{"compound": "LiHgVO4", "space_group": "P4/mmm", "method": "ML-r²SCAN", "predicted band gap [eV]": 2.37}